{"compound": "cubic Ni6Mg2B", "space_group": "Fm-3m, cubic", "system": "neutral point defect v_Mg, Mg-rich", "method": "ML-r²SCAN", "formation enthalpy [eV]": 2.81}
{"compound": "monoclinic S4H20MnGa4Te2", "space_group": "C2/c, monoclinic", "system": "neutral point defect v_S, S-rich", "method": "ML-r²SCAN+rVV10", "formation enthalpy [eV]": 1.99}
{"compound": "triclinic C32H36Br2N4", "space_group": "P-1, triclinic", "system": "neutral point defect v_C, C-rich", "method": "ML-r²SCAN+rVV10", "formation enthalpy [eV]": 0.04}
{"compound": "orthorhombic Al18Cr2Ru3", "space_group": "Ibam, orthorhombic", "system": "neutral point defect v_Ru, Ru-rich", "method": "ML-r²SCAN", "formation enthalpy [eV]": 3.39}
{"compound": "orthorhombic ThBaTe3", "space_group": "Pnma, orthorhombic", "system": "neutral point defect v_Te, Te-rich", "method": "ML-r²SCAN", "formation enthalpy [eV]": 3.16}
{"compound": "tetragonal Hf3Ba4S10", "space_group": "I4/mmm, tetragonal", "system": "neutral point defect v_S, S-rich", "method": "ML-r²SCAN", "formation enthalpy [eV]": 2.51}
{"compound": "Ag3Ir2PtO11", "space_group": "Pn-3", "system": "neutral O vacancy, O-rich", "method": "ML-r²SCAN", "formation enthalpy [eV]": 0.70}
{"compound": "tetragonal Ba3GeO5", "space_group": "I4/mcm, tetragonal", "system": "neutral point defect v_Ba, Ba-rich", "method": "ML-r²SCAN", "formation enthalpy [eV]": 6.93}